A fitted model's guesses (not calculations):

We ran ML-DFT-HSE06 on V_N in NbMg2AcN4 [Pmn21] (remark: further charges may be stable) and found that its transition level above valence band (0/-1) is 3.22 eV.
We ran ML-r²SCAN with HSE06 band edges on N_Sb in NiFeTi2Sb2 [I-42d] (remark: further charges may be stable) and found that its transition level above valence band (0/-1) is 0.62 eV.
We ran ML-DFT-HSE06 on Cl_S in P2TeS6 [R3] (remark: further charges may be stable) and found that its transition level above valence band (0/-1) is 1.32 eV.
We ran ML-r²SCAN with HSE06 band edges on F on O's site in Cd3(AsO4)2 [P21/c] (remark: further charges may be stable) and found that its transition level above valence band (0/-1) is 3.08 eV.
We ran ML-DFT-HSE06 on Al_Ge in ZnAl8Mg3Ge4As16 [P21] (remark: further charges may be stable) and found that its transition level above valence band (0/-1) is 0.08 eV.
When F_i in CoK2F4 [I4/mmm] is calculated with ML-r²SCAN with HSE06 band edges (remark: further charges may be stable), the transition level above valence band (0/-1) is 1.63 eV.
We ran ML-r²SCAN with HSE06 band edges on P_Al in AlPO4 [Cmcm] (remark: further charges may be stable) and found that its transition level above valence band (0/-1) is 6.33 eV.
When S_F in PdRb2F6 [Fm-3m] is calculated with ML-DFT-HSE06 (remark: further charges may be stable), the transition level above valence band (0/-1) is 4.45 eV.
We ran ML-r²SCAN with HSE06 band edges on N_i in Ca2SbN3 [Cmc21] (remark: further charges may be stable) and found that its transition level above valence band (0/-1) is 1.93 eV.
We ran ML-r²SCAN+rVV10 with HSE06 band edges on Mg_Al in AlGa2InHg2S8 [C2] (remark: further charges may be stable) and found that its transition level above valence band (0/-1) is 0.47 eV.
We ran ML-r²SCAN+rVV10 with HSE06 band edges on N on Se's site in Mg2TeSe [I-42d] (remark: further charges may be stable) and found that its transition level above valence band (0/-1) is 0.59 eV.
We ran ML-r²SCAN with HSE06 band edges on Al_Si in CdSiAsP [I212121] (remark: further charges may be stable) and found that its transition level above valence band (0/-1) is 0.02 eV.